an ML model of a learned potential gives amorphous Si87Ta10Sc3 oxynitride with 20% N a mass density ρm of 3.01 g/cm³.
ML-r²SCAN with hybrid band edges predicts that a-Ti0.7Sr0.3O1.7 on top of MoTe2 monolayer (remark: a learned potential made the glass; this method failed a lab check) has a CBO (Ti0.7Sr0.3O1.7 − MoTe2) of 1.30 eV.
ML-r²SCAN+rVV10 with HSE06 band edges gives In(101) on top of Si3N4(10−10) (α-silicon nitride structure) an n-type Schottky barrier height of 3.87 eV.
ML-r²SCAN+rVV10 with HSE06 band edges gives the cubic C(110)/trigonal Si3N4(10-10) interface, coincidence cell 2 a VBO (C − Si3N4) of 0.85 eV.
ML-PBEsol with spin–orbit coupling gives CuAu2 (Fd-3m) a bulk resistivity at room temperature of 6.3 micro-ohm cm.
an ML model of a dielectric-dependent hybrid with spin–orbit coupling predicts that BiSc0.5In0.5O3/LaGa0.5Sc0.5O3 on BiScO3(001) (remark: this method failed a lab check) has a CBO (LaGa0.5Sc0.5O3 − BiSc0.5In0.5O3) of 1.96 eV.
ML-r²SCAN+rVV10 with HSE06 band edges gives a lithium dopant on a strontium site (Li_Sr) in Sr6SeS5 (C2/m) (remark: further charges may be stable) a (0/-) charge transition level above the VBM of 0.62 eV.
ML-r²SCAN predicts that La3Mg7In4 (Fddd) has a bulk elastic modulus of 46.4 GPa.
ML-r²SCAN+rVV10 gives the (100) surface plane of Cr2Si2Sb4O13 (P1) an ionization potential of 4.61 eV.
ML-HSE06 with spin–orbit coupling predicts that the junction between Cd0.875Hg0.125S and Mg0.9375Cd0.0625S grown on GaAs(110) (remark: this method failed a lab check) has a VBO (Hg0.125Cd0.875S − Cd0.0625Mg0.9375S) of 1.05 eV.
an ML model of a dielectric-dependent hybrid with spin–orbit coupling gives AgNbO3/AgTaO3 on SrSnO3(001) (remark: this method failed a lab check) a CBO (AgTaO3 − AgNbO3) of 0.78 eV.
ML-r²SCAN predicts that the (100) surface plane of Sr3VSe5 (Pnma) has an ionization potential of 4.06 eV.